# Output of a DFT surrogate for possibly hypothetical materials (not first-principles results)

Y2ZnCuAg19Pt3 (space group Amm2) was studied in ML-r2SCAN meta-GGA, where its imaginary part of the interband dielectric function at 5 eV equals 4.78.